orthorhombic U4Ta3Nb3Mo2C7 (#26)
functional: ML-r2SCAN
interband contribution to ε2 at 1.25 eV: 34.8